zirconium nitride (100)/single-layer gallium telluride contact; ML-r2SCAN+rVV10 with HSE06 band edges (remark: this method failed a lab check); n-type barrier height: 0.30 eV
iridium (100)/single-layer gallium(II) sulfide contact; ML-r2SCAN+rVV10 with HSE06 band edges (remark: this method failed a lab check); n-type barrier height: 1.04 eV
gold (110)/single-layer arsenene contact; ML-r2SCAN+rVV10 with HSE06 band edges (remark: this method failed a lab check); n-type barrier height: 0.65 eV
vanadium (110)/single-layer MoSSe (S side down) contact; ML-r2SCAN+rVV10 with HSE06 band edges (remark: this method failed a lab check); n-type barrier height: 0.77 eV
PdBi2/single-layer palladium diselenide contact; ML-r2SCAN+rVV10 with HSE06 band edges (remark: this method failed a lab check); n-type barrier height: 0.62 eV
iridium (110)/single-layer antimonene contact; ML-r2SCAN+rVV10 with HSE06 band edges (remark: this method failed a lab check); n-type barrier height: 0.96 eV
titanium nitride (100)/single-layer MoSi2N4 contact; ML-r2SCAN+rVV10 with HSE06 band edges (remark: this method failed a lab check); n-type barrier height: -0.09 eV
cobalt disilicide (111)/single-layer indium monoselenide contact; ML-r2SCAN+rVV10 with HSE06 band edges (remark: this method failed a lab check); n-type barrier height: 0.74 eV
copper (110)/single-layer bismuth selenide contact; ML-r2SCAN+rVV10 with HSE06 band edges (remark: this method failed a lab check); n-type barrier height: -0.81 eV
Td-MoTe2/single-layer α-In2Se3 (tetrahedral indium down) contact; ML-r2SCAN+rVV10 with HSE06 band edges (remark: this method failed a lab check); n-type barrier height: 0.81 eV
monolayer GaS on ZrSiS; ML-r2SCAN+rVV10 with HSE06 band edges (remark: this method failed a lab check); n-type barrier height: 1.28 eV
palladium ditelluride/single-layer WSSe (Se side down) contact; ML-r2SCAN+rVV10 with HSE06 band edges (remark: this method failed a lab check); n-type barrier height: 1.37 eV
hafnium ditelluride/single-layer platinum diselenide contact; ML-r2SCAN+rVV10 with HSE06 band edges (remark: this method failed a lab check); n-type barrier height: 0.80 eV
ruthenium (11-20)/single-layer platinum diselenide contact; ML-r2SCAN+rVV10 with HSE06 band edges (remark: this method failed a lab check); n-type barrier height: 1.53 eV
ruthenium (10-10)/single-layer WSi2N4 contact; ML-r2SCAN+rVV10 with HSE06 band edges (remark: this method failed a lab check); n-type barrier height: 0.64 eV
monolayer ZrS3 on Hf(0001); ML-r2SCAN+rVV10 with HSE06 band edges (remark: this method failed a lab check); n-type barrier height: -0.02 eV
vanadium nitride (100)/single-layer MoSi2N4 contact; ML-r2SCAN+rVV10 with HSE06 band edges (remark: this method failed a lab check); n-type barrier height: 0.17 eV
ruthenium (0001)/single-layer platinum disulfide contact; ML-r2SCAN+rVV10 with HSE06 band edges (remark: this method failed a lab check); n-type barrier height: 1.26 eV
monolayer ZrSe2 on Rh(111); ML-r2SCAN+rVV10 with HSE06 band edges (remark: this method failed a lab check); n-type barrier height: 0.41 eV
Td-MoTe2/single-layer tungsten disulfide contact; ML-r2SCAN+rVV10 with HSE06 band edges (remark: this method failed a lab check); n-type barrier height: 0.95 eV
zirconium carbide (100)/single-layer titanium trisulfide contact; ML-r2SCAN+rVV10 with HSE06 band edges (remark: this method failed a lab check); n-type barrier height: 0.17 eV
monolayer GeS on Sb(01-12); ML-r2SCAN+rVV10 with HSE06 band edges (remark: this method failed a lab check); n-type barrier height: 1.14 eV
gold (110)/single-layer gallium selenide contact; ML-r2SCAN+rVV10 with HSE06 band edges (remark: this method failed a lab check); n-type barrier height: 0.81 eV
vanadium nitride (100)/single-layer α-In2Se3 (octahedral indium down) contact; ML-r2SCAN+rVV10 with HSE06 band edges (remark: this method failed a lab check); n-type barrier height: -0.50 eV